Surrogate-model predictions

The Li interstitial in the first coordination shell of an interstitial Ni atom in cubic diamond (C) was studied in surrogate HSE06 (remark: shallow levels aren't counted), where its CBM-referenced depth of ε(0/-1) equals 0.76 eV.
Interstitial Ga directly beside an interstitial Cr atom in monoclinic Ga2O3 was studied in ML-predicted HSE06 (remark: shallow levels aren't counted), where its transition level for +5/+4 relative to the VBM equals 2.21 eV.
Within estimated HSE06, C on the Si sublattice and one La atom in place of a host Si atom on neighbouring sites in Si2N2O [Cmc21] is found to have a fixed-charge binding energy for C_Si(0) + La_Si(0) → C_Si–La_Si(0) of 1.38 eV.
Within ML-predicted HSE06, the nearest-neighbour pair of one Bi atom in place of a host C atom and the P_C substitutional defect in 4H-SiC is found to have a complex binding energy for total charge +2 of -0.51 eV.
Within surrogate HSE06, the Be_Sn-H_i complex in cassiterite (SnO2) is found to have an energy released by the reaction Be_Sn(-1) + H_i(+1) → Be_Sn–H_i(0) of 1.3 eV.
Substitutional S on the O site as a nearest neighbour of a vacancy on the La sublattice in rhombohedral perovskite LaAlO3 was studied in ML-estimated HSE06 (remark: shallow levels aren't counted), where its transition level above valence band (+1/-1) equals 1.92 eV.
The Ru interstitial in the +1 charge state in Si (diamond-cubic) was studied in ML-estimated r2SCAN, where its migration enthalpy equals 0.86 eV.
Within estimated HSE06, Ga on Hf's site next to interstitial Hf in zircon-type HfSiO4 is found to have a pair binding energy (Ga_Hf(-1) + Hf_i(+2) → Ga_Hf–Hf_i(+1)) of 2.75 eV.